{"formula": "SrGeO3/NaTa0.5Sb0.5O3 on AgTaO3(001)", "xc": "an ML model of a dielectric-dependent hybrid+SOC", "remark": "this method failed a lab check", "valence-band edge of the first layer above that of the second layer [eV]": 0.71}
{"formula": "La0.5Y0.5Al0.25In0.75O3/NaSbO3 on SrTiO3(001)", "xc": "an ML model of a dielectric-dependent hybrid+SOC", "remark": "this method failed a lab check", "valence-band edge of the first layer above that of the second layer [eV]": 0.95}
{"formula": "BaTiO3/NaTaO3 on BiInO3(001)", "xc": "an ML model of a dielectric-dependent hybrid+SOC", "remark": "this method failed a lab check", "valence-band edge of the first layer above that of the second layer [eV]": 0.31}
{"formula": "β-Ga₂O₃/β-Ga₀.₅Al₁.₅O₃ heterojunction (substrate: β-Al₀.₇₅Ga₁.₂₅O₃(−201))", "xc": "an ML model of a dielectric-dependent hybrid+SOC", "remark": "this method failed a lab check", "valence-band edge of the first layer above that of the second layer [eV]": 0.41}
{"formula": "β-Al0.5In0.5GaO3/β-Al1.5In0.5O3 on β-Al1.25In0.25Ga0.5O3(001)", "xc": "an ML model of a dielectric-dependent hybrid+SOC", "remark": "this method failed a lab check", "valence-band edge of the first layer above that of the second layer [eV]": 0.50}
{"formula": "β-Ga₀.₇₅Al₁.₂₅O₃/β-Ga₁.₅Al₀.₅O₃ heterojunction (substrate: β-Al₀.₂₅Ga₁.₇₅O₃(−201))", "xc": "an ML model of a dielectric-dependent hybrid+SOC", "remark": "this method failed a lab check", "valence-band edge of the first layer above that of the second layer [eV]": -0.24}
{"formula": "PbHfO₃/Y₀.₅La₀.₅GaO₃ heterojunction (substrate: LaAl₀.₇₅Lu₀.₂₅O₃(001))", "xc": "an ML model of a dielectric-dependent hybrid+SOC", "remark": "this method failed a lab check", "valence-band edge of the first layer above that of the second layer [eV]": 1.17}
{"formula": "β-Al0.75Ga1.25O3/β-Al1.5Ga0.5O3 on β-Al0.75In0.5Ga0.75O3(−201)", "xc": "an ML model of a dielectric-dependent hybrid+SOC", "remark": "this method failed a lab check", "valence-band edge of the first layer above that of the second layer [eV]": 0.26}
{"formula": "CaHfO3/K0.5Na0.5Ta0.75Nb0.25O3 on KTa0.25Nb0.75O3(001)", "xc": "an ML model of a dielectric-dependent hybrid+SOC", "remark": "this method failed a lab check", "valence-band edge of the first layer above that of the second layer [eV]": -0.32}
{"formula": "β-Al1.5Ga0.5O3/β-Al0.25In0.5Ga1.25O3 on β-Ga2O3(001)", "xc": "an ML model of a dielectric-dependent hybrid+SOC", "remark": "this method failed a lab check", "valence-band edge of the first layer above that of the second layer [eV]": -0.47}
{"formula": "AgNbO₃/SrHfO₃ heterojunction (substrate: LaScO₃(001))", "xc": "an ML model of a dielectric-dependent hybrid+SOC", "remark": "this method failed a lab check", "valence-band edge of the first layer above that of the second layer [eV]": 1.26}
{"formula": "LaLu₀.₂₅Al₀.₇₅O₃/PbHfO₃ heterojunction (substrate: SrTiO₃(001))", "xc": "an ML model of a dielectric-dependent hybrid+SOC", "remark": "this method failed a lab check", "valence-band edge of the first layer above that of the second layer [eV]": -0.56}
{"formula": "BaGe₀.₂₅Ti₀.₇₅O₃/Ba₀.₅Pb₀.₅Zr₀.₇₅Hf₀.₂₅O₃ heterojunction (substrate: PbZr₀.₅Ti₀.₅O₃(001))", "xc": "an ML model of a dielectric-dependent hybrid+SOC", "remark": "this method failed a lab check", "valence-band edge of the first layer above that of the second layer [eV]": -0.37}
{"formula": "AgTa0.25Nb0.75O3/LaScO3 on PbZr0.25Ti0.75O3(001)", "xc": "an ML model of a dielectric-dependent hybrid+SOC", "remark": "this method failed a lab check", "valence-band edge of the first layer above that of the second layer [eV]": 0.75}
{"formula": "Ba₀.₅Pb₀.₅Zr₀.₅Sn₀.₅O₃/AgTaO₃ heterojunction (substrate: BiScO₃(001))", "xc": "an ML model of a dielectric-dependent hybrid+SOC", "remark": "this method failed a lab check", "valence-band edge of the first layer above that of the second layer [eV]": -0.28}
{"formula": "AgNbO₃/LaGaO₃ heterojunction (substrate: Ba₀.₅Pb₀.₅TiO₃(001))", "xc": "an ML model of a dielectric-dependent hybrid+SOC", "remark": "this method failed a lab check", "valence-band edge of the first layer above that of the second layer [eV]": 0.83}
{"formula": "β-Al0.25In0.5Ga1.25O3/β-AlIn0.5Ga0.5O3 on β-Al0.25Ga1.75O3(010)", "xc": "an ML model of a dielectric-dependent hybrid+SOC", "remark": "this method failed a lab check", "valence-band edge of the first layer above that of the second layer [eV]": 0.19}
{"formula": "LaScO₃/Pb₀.₅Sr₀.₅SnO₃ heterojunction (substrate: PbSnO₃(001))", "xc": "an ML model of a dielectric-dependent hybrid+SOC", "remark": "this method failed a lab check", "valence-band edge of the first layer above that of the second layer [eV]": -0.48}
{"formula": "LaAl0.5Sc0.5O3/CaHf0.25Sn0.75O3 on PbHfO3(001)", "xc": "an ML model of a dielectric-dependent hybrid+SOC", "remark": "this method failed a lab check", "valence-band edge of the first layer above that of the second layer [eV]": 0.62}
{"formula": "PbTiO3/PbHf0.75Ti0.25O3 on KNbO3(001)", "xc": "an ML model of a dielectric-dependent hybrid+SOC", "remark": "this method failed a lab check", "valence-band edge of the first layer above that of the second layer [eV]": 0.15}
{"formula": "LaSc₀.₇₅Al₀.₂₅O₃/PbSnO₃ heterojunction (substrate: SrZr₀.₇₅Sn₀.₂₅O₃(001))", "xc": "an ML model of a dielectric-dependent hybrid+SOC", "remark": "this method failed a lab check", "valence-band edge of the first layer above that of the second layer [eV]": -0.53}
{"formula": "Bi₀.₅Y₀.₅ScO₃/NaSb₀.₂₅Nb₀.₇₅O₃ heterojunction (substrate: SrTiO₃(001))", "xc": "an ML model of a dielectric-dependent hybrid+SOC", "remark": "this method failed a lab check", "valence-band edge of the first layer above that of the second layer [eV]": 1.24}
{"formula": "β-Ga₁.₅In₀.₅O₃/β-In₀.₅Al₁.₅O₃ heterojunction (substrate: β-Ga₂O₃(010))", "xc": "an ML model of a dielectric-dependent hybrid+SOC", "remark": "this method failed a lab check", "valence-band edge of the first layer above that of the second layer [eV]": 0.26}